Learned estimates of DFT results (not simulated directly)

ML-r2SCAN gives the La3Be–a-HfO2 interface (remark: a learned potential made the glass) an unrelaxed Wad of 3.16 J/m².

ML-r2SCAN+rVV10 with HSE06 band edges predicts that a selenium-on-tellurium antisite defect (Se_Te) in Ra2Se2SnTe2 in P2_1/m (at the defect's most favorable μ limit) (remark: further charges may be stable) has a defect formation energy with EF halfway between the VBM and CBM of 0.00 eV.

ML-r2SCAN with HSE06 band edges predicts that FeAl/AlGaAs2 (110) (remark: this method failed a lab check) has an electron barrier height of 0.74 eV.

ML-r2SCAN predicts that As2Ti2Zn in P4/mbm has a Drude plasma frequency of 2.17 eV.

ML-r2SCAN+rVV10 with HSE06 band edges predicts that the hexagonal perovskite Ba5Ta4O15 (0001)/monoclinic TaON (11-1) heterojunction has a valence band offset Ev(Ba5Ta4O15) − Ev(TaON) of 0.09 eV.

an ML model of the study of adsorption in HSE06+D4 (starting from r2SCAN's structures) predicts that InMoN2(01-12) surface in P-3m1 has an energy of adsorption of H2O from the D4-corrected HSE06 hybrid functional of -0.68 eV.

ML-r2SCAN+rVV10 gives Al2Ba3Bi8K2Rb2Sr4 in P-1 a predicted band gap Eg of 0.77 eV.

ML-r2SCAN and r2SCAN+rVV10 predicts that As13Ge6Sb3Te6 in P4_2/nmc has an optical dielectric constant of 19.1.

ML-r2SCAN+rVV10 gives Ga5KTe8 in I-4m2 (temperature: 300) a mean κ_lat at 300 K with no phonon–isotope scattering (r2SCAN phonon BTE) of 1.06 W/mK.

ML-HSE06 gives Cu3K2Na6PdSb4 in P3m1 a predicted band gap Eg of 0.00 eV.

ML-r2SCAN with HSE06's shift gives amorphous Sb19Se10Te45W26 (remark: a learned potential made the glass; this method failed a lab check) a predicted Eg (Tauc) of 1.16 eV.

ML-r2SCAN on a learned potential's paths predicts that N migration by the vacancy mechanism in Ti2PbN in P63/mmc (path: the easiest) has a barrier height for migration of 2.44 eV.